Estimates, from a fitted model

compound | ML-estimated E_g [eV]
CsSn0.6Ge0.4Br3: 1.9
Li0.63Cu1.37ZnSnS4: 1.7
Sr3P3Br0.8I0.2O10: 6.5
BeSiAg2Te4: 1.8
Tl2SeI6: 1.2
Hf1.92Zr0.08CN4: 3.2
SnS0.7Se0.3: 1.0
ZrSnTe4: 0.36
Os0.94Ir0.06Sb2: 0.30
NaNbC3N3: 3.4
BaCdGeSe4: 2.6
ScAl0.75Ga0.25Te3: 0.9
Bi1.8Sb0.2SmO4Cl: 2.3
Nd3CuGeSe7: 1.9
Rb3Zr2Ta5Pd3S24: 1.3
Ag3Sb6S10I: 1.6
Li2.97Ag0.03BS3: 3.9
BaLi2GeTe4: 1.2
Li2TeMo2O6 (P21/c): 2.0
Na1.2Y0.05Nb0.95Cl6: 2.8
Na4C9O9: 3.3
KPr0.25Y0.75O2: 5.5
MnZn(SiN2)2: 3.8
Na6GaAs3: 1.0